- amorphous In0.56Ga0.2Se0.15As0.09: ML-r²SCAN+rVV10 (remark: a learned potential made the glass) Young's modulus 44.6 GPa
- Zn(0001) on PbF2(110) (fluorite structure): ML-r²SCAN+rVV10 with HSE06 band edges electron barrier 2.15 eV
- NaI(110) (Fm-3m)/K2Pt(110) (Fm-3m), fit 2: ML-r²SCAN+rVV10 with HSE06 band edges valence offset (film less substrate) -1.94 eV
- Ti2Nb2SiP (P3m1): ML-r2SCAN plasma frequency 3.32 eV
- RuGa15Bi8P8 (C2), (20-3) surface: ML-r²SCAN+rVV10 surface energy 0.74 J/m²
- Ca2Be3O5 (Cmmm), neutral calcium vacancy, Ca-rich conditions: ML-r2SCAN formation energy 8.80 eV
- CaSiTe3 (P21/c): ML-r2SCAN electronic permittivity by r2SCAN 7.67
- NbNi2O6 (C2/m): ML-r²SCAN+rVV10 formation energy -1.66 eV per atom
- Y3Ga5O12 (Ia-3d), Ga migration by the vacancy mechanism, charge: 2, path: the easiest: ML-r²SCAN on a learned potential's paths migration barrier 1.44 eV
- InSbTe3 (Pnma), Ca on Sb's site, in the growth that favours it most: ML-r²SCAN+rVV10 with HSE06 band edges (remark: further charges may be stable) formation energy with Fermi level in mid gap 0.47 eV
- Nb3V3P2C3 (P1): ML-PBEsol formation energy -0.78 eV per atom
- Y2ZrGaN (P4/mmm): ML-r2SCAN plasma frequency 3.68 eV
- monolayer MoSSe (S side down) on Mo(110): ML-r²SCAN+rVV10 unrelaxed work of separation 1.95 J/m²
- Sn5S7 (R-3): ML-HSE06 electronic permittivity 8.7
- UIn (Fd-3m): ML-r2SCAN mean linear thermal expansion at 300 K 13.3 ppm/K
- ZnMnBi4S8 (P4/m): ML-r2SCAN (remark: without LO-TO splitting) highest zone-center phonon frequency 322 cm⁻¹
- amorphous SiO2–HfO2 dielectric stack incorporating a layer of Nb–Ce–O with cation fractions of 75% Nb and 25% Ce: ML-r2SCAN (remark: a learned potential made the glass; this method failed a lab check; the HfO2 is largely crystalline) threshold shift -0.384 V
- Er3Zr2CrGe2S12 (R3): ML-r2SCAN plasma frequency 0.67 eV
- PdCu47Ge6 (P-6), (10-10) facet: ML-r2SCAN work function 4.67 eV
- Al2HfWO8 (Cc): ML-HSE06 electronic permittivity 4.16
- Mo host with Y solute at T = 450 K: ML-r2SCAN free energy of segregation to grain boundaries -1.46 eV
- SiGe(100)/TiS interface: ML-r2SCAN interface energy 1.18 J/m²
- SbON (P21/c), one nitrogen and one oxygen atom with their lattice sites swapped, charge: 0: ML-r2SCAN energy to exchange two nearby atoms 2.90 eV
- RhAsSe (P213), (110) facet: ML-r²SCAN+rVV10 ionization potential 5.11 eV